Machine-learning estimates, not calculations

crystal & space group & case & theory & remark & result \\
\hline
4H-SiC & P63mc & nearest-neighbour pair of Sn on the C sublattice and a single S atom replacing C & ML-HSE06 & - & binding energy (positive if they attract) (Fermi level at the valence band's top) -0.92 eV \\
HfO2 & Pca21 & Mn on Hf's site next to Sc on Hf's site & ML-predicted HSE06 & - & association energy for Mn_Hf(-3) + Sc_Hf(-1) → Mn_Hf–Sc_Hf(-4) -0.37 eV \\
HfZrO4 & Pc & substitutional In on the Hf sublattice beside Ga in place of one Hf atom, an ordered alloy & ML-predicted HSE06 & - & defect-pair binding energy for Ga_Hf(+1) + In_Hf(0) → Ga_Hf–In_Hf(+1) 0.87 eV \\
β-Ga2O3 & - & Cr atom at an interstitial site beside a vacant Ga site & ML-estimated HSE06 & - & binding energy (positive if they attract) (v_Ga(-1) + Cr_i(+3) → v_Ga–Cr_i(+2)) 4.19 eV \\
Al2O3 & C2/m & As hopping via vacancies, θ-phase, on Al's site, paired with a vacancy of Al, charge -1 & ML-estimated r2SCAN & - & migration barrier 3.25 eV \\
diamond cubic Si & Fd-3m & vacancy of Si next to interstitial Ni & ML-estimated HSE06 & shallow levels aren't counted & depth of the 0/-1 level below the CBM 0.57 eV \\
monoclinic ZrO2 & - & Cr on interstitial sites [0] & ML-r2SCAN & - & hopping barrier for long-range diffusion 2.44 eV \\
zircon, ZrSiO4 & - & nearest-neighbour configuration of an interstitial H atom and one Cl atom in an interstitial position & ML-HSE06 & shallow levels aren't counted & transition level for 0/-2 relative to the VBM 5.23 eV \\